The (111) surface of YTaRu2 (Fm-3m) was studied in ML-LDA, where its surface energy σ equals 2.28 J/m^2.
A (211) slab of tetragonal HgCa2Sr2 (#127) was studied in ML-r2SCAN, where its surface energy σ equals 0.47 J/m^2.
A (102) slab of monoclinic AlCa4LiAs4 (#4) was studied in ML-r²SCAN+rVV10, where its surface energy σ equals 0.83 J/m^2.
A (011) slab of orthorhombic Al2Pt2Mg (#59) was studied in ML-r2SCAN, where its surface energy σ equals 1.27 J/m^2.
The (100) surface of Na2Li3AuO4 (C2/m) was studied in ML-r2SCAN, where its surface energy σ equals 0.60 J/m^2.
A (0001) slab of rhombohedral ordered Hf0.75Zr2.25O (#155) was studied in ML-r²SCAN+rVV10, where its surface energy σ equals 2.06 J/m^2.
Within ML-r2SCAN, the (110) surface of Ag24MgHg7Cl40 (I-4m2) is found to have a surface energy σ of 0.17 J/m^2.
Within ML-r²SCAN+rVV10, a (013) slab of orthorhombic LiKTe (#62) is found to have a surface energy σ of 0.40 J/m^2.
The (01-15) surface of Nb2Ru4ZnSn (R-3m) was studied in ML-r2SCAN, where its surface energy σ equals 2.61 J/m^2.
Within ML-r²SCAN+rVV10, a (110) slab of monoclinic Cu2SiSe3 (#9) is found to have a surface energy σ of 0.50 J/m^2.
Within ML-r²SCAN+D4, the (100) surface of HfTe3 (P21/m) is found to have a surface energy σ of 0.21 J/m^2.
Within ML-r2SCAN, a (3-2-12) slab of rhombohedral Ni6CuN (#148) is found to have a surface energy σ of 1.93 J/m^2.
Within ML-r²SCAN+U, a (10-14) slab of rhombohedral SrBaS2O8 (#148) is found to have a surface energy σ of 0.38 J/m^2.
A (001) slab of tetragonal Ga6CoSr (#123) was studied in ML-r2SCAN, where its surface energy σ equals 1.04 J/m^2.
Within ML-r²SCAN+rVV10, a (11-22) slab of trigonal AsSn2 (#164) is found to have a surface energy σ of 0.57 J/m^2.
A (210) slab of orthorhombic Zn5As4 (#62) was studied in ML-r2SCAN, where its surface energy σ equals 0.47 J/m^2.